Estimates, from a fitted model

# ML-estimated bandgap [eV]; ML-estimated Debye temperature [K]; ML-estimated mean atomic volume [Å³]; ML-estimated formation energy [eV/atom]
potassium gold iron oxide (KAu0.97Fe0.03O2) | 1.65, 227, 17.0, -0.95
Li0.25Na0.75NiO2 (space group R-3m) | 0.58, 473, 9.9, -1.48
cesium vanadium silver chloride (Cs2VAgCl6) | 2.35, 166, 28, -1.74
AlI3O9 | 4.26, 280, 14.2, -0.88
sodium mercury sulfide (Na2Hg2S3) | 2.44, 165, 24, -0.70
Ba2HfO2S1.6Br0.4 | 3.41, 267, 22, -3.00
Rb0.2Cs0.8Br | 6.83, 144, 40, -2.09
dysprosium iridium sulfide (Dy2Ir2S7) | 1.35, 299, 18.5, -1.31
GeSeS (space group Pnma, orthorhombic) | 2.43, 190, 26, -0.39
lithium copper iron sulfide (LiCu3FeS4) | 1.01, 297, 17.5, -0.56
Ba1.8Sr0.2Nb2TeO10 | 3.50, 354, 14.8, -2.70
InNbFe2O6 | 1.69, 444, 11.4, -2.09
K3Rb6BeBi3Cl20 | 3.35, 162, 31, -1.75
Sc3Si2S8I | 2.34, 285, 23, -1.52
chromium iron sulfide (Cr1.0716Fe0.0564S2) | 0.94, 394, 17.0, -0.81
Cu2Cd0.96Mg0.04SnS4 | 1.39, 270, 21, -0.54
Si0.75Ge0.25H4 (space group P2_12_12_1, orthorhombic) | 7.91, 234, 12.8, 0.05
potassium praseodymium chloride (KPrCl4) | 6.22, 207, 28, -2.58
SbYb3GeTe7 | 0.41, 174, 30, -0.96
ZrNaNO5 | 4.05, 413, 12.5, -1.94
Pb0.71Ge0.29S | 1.34, 191, 25, -0.47
InGeBSe4 | 1.82, 190, 24, -0.37
KBaSb0.95Nb0.05O4 (space group Pnma, orthorhombic) | 3.82, 307, 17.3, -2.33
IF3 (space group Cmc2_1, orthorhombic) | 3.28, 174, 17.3, -1.32
Zr1.86CuS3.4O0.6 | 1.44, 304, 18.4, -1.73
indium copper selenide (In1.7Cu0.06Se2.94) | 1.46, 180, 28, -0.59
ZnAs1.94S0.06 | 1.17, 286, 23, -0.25
samarium barium strontium oxide (Sm4Ba2Sr2O10) | 4.66, 356, 16.7, -3.46
cadmium mercury telluride (Cd0.39Hg0.61Te) | 0.33, 142, 34, -0.29
CrAsS | 0.71, 346, 17.4, -0.58
Mg2BiAsS6 | 1.84, 249, 23, -0.76
SbSe0.15Te0.85I | 1.26, 137, 34, -0.20